% AgIn0.98Sn0.02O2: ML-estimated lowest direct gap = 3.3 eV